Surrogate-model predictions for possibly hypothetical materials:

ML-DFT (r2SCAN) run on PdPtZn2 in P4/mmm finished: bulk-to-shear modulus ratio = 2.64
ML-r²SCAN+rVV10 run on La6AuPd5 in C2/m finished: bulk-to-shear modulus ratio = 3.80
ML-r²SCAN+rVV10 run on Ba14CuAg2IrN7 in P-6 finished: bulk-to-shear modulus ratio = 2.63
ML-r²SCAN+rVV10 run on C28H16Cu2F8I2O10 in P-1 finished: bulk-to-shear modulus ratio = 2.29
ML-DFT (r2SCAN) run on HoAlF6 in R-3 finished: bulk-to-shear modulus ratio = 0.900
ML-r²SCAN+rVV10 run on Rb2Mo3Cl9 in C2/m finished: bulk-to-shear modulus ratio = 2.28
ML-DFT (r2SCAN) run on ZnGaON in Pca2_1 finished: bulk-to-shear modulus ratio = 2.31
ML-DFT (r2SCAN) run on ZrCoPdIn in F-43m finished: bulk-to-shear modulus ratio = 2.36
ML-DFT (r2SCAN) run on Sr5Ge8Au6 in P1 finished: bulk-to-shear modulus ratio = 2.53
ML-DFT (r2SCAN) run on Sr7TaGe2N9 in P2_1/m finished: bulk-to-shear modulus ratio = 1.88
ML-DFT (r2SCAN) run on Mg2VCo5B2 in P4/mbm finished: bulk-to-shear modulus ratio = 1.55
ML-r²SCAN+rVV10 run on LaHfTe6 in P3m1 finished: bulk-to-shear modulus ratio = 1.92
ML-DFT (r2SCAN) run on KLa20Au7O6 in P3m1 finished: bulk-to-shear modulus ratio = 2.51
ML-DFT (r2SCAN) run on Ti5Si3N in P63/mcm finished: bulk-to-shear modulus ratio = 1.33
ML-DFT (r2SCAN) run on MnInPd in I4mm finished: bulk-to-shear modulus ratio = 3.19
ML-DFT (r2SCAN) run on HfAuAl2 in Cmcm finished: bulk-to-shear modulus ratio = 2.25